Properties predicted by machine learning for possibly hypothetical materials (not calculations):

Calculations on the a-SiO2/a-HfO2 interface with Mo–Tl oxide interlayer (cation ratio 75:25) with ML-DFT-r2SCAN (remark: a learned potential made the glass; this method failed a lab check; the HfO2 is largely crystalline) yield a threshold voltage shift ΔV_th of -0.574 V.
With ML-DFT-r2SCAN, we obtain for a (10-10)-oriented surface of TaNb11SiB6 (P3m1, #156) an E_vac − E_F of 4.07 eV.
With ML-r2SCAN+rVV10, we obtain for the Nb2HS2 bilayer (remark: this method failed a lab check) a reversible work of separation per unit interface area of 0.399 J m⁻².
Calculations on amorphous Al30Mg24Sn23In23 oxide with ML-r2SCAN+rVV10 (remark: a learned potential made the glass) yield a density of 5.07 g/cm3.
With ML-TASK, we obtain for ordered Zn3.5Cd0.5GaRhO7 (P1, #1) an estimated electronic band gap of 1.40 eV.
Calculations on Pt4Au5Si2 (P2/m, #10) with ML-DFT-r2SCAN yield a formation energy of -0.25 eV atom⁻¹.
Calculations on Lu2MgGa4HfO12 (Pm, #6) with ML-DFT-HSE06 yield an ε(0) of 18.0.
Calculations on P213 PdGa(111) on R-3m NaTmS2(0001) with ML-r2SCAN+rVV10 with HSE06 band edges (remark: this method failed a lab check; 4f levels left out) yield an n-type barrier height of 1.36 eV.
With ML-r2SCAN+rVV10 with HSE06 band edges, we obtain for R-3m RbYS2(10-14) on I41/a SrWO4(112) a valence band offset ΔE_v (positive if lower in SrWO4) of 2.73 eV.
Calculations on C26H34Cl2N6O4 (P-1, #2) with ML-r2SCAN+rVV10 yield an estimated electronic band gap of 2.80 eV.
Calculations on ordered Zr0.8Hf0.2N (I4/mmm, #139) with ML-DFT-r2SCAN yield a bulk modulus K of 269 GPa.
With ML-DFT-r2SCAN, we obtain for Ce3AuSi2 (Pnma, #62) a ħω_p of 1.13 eV.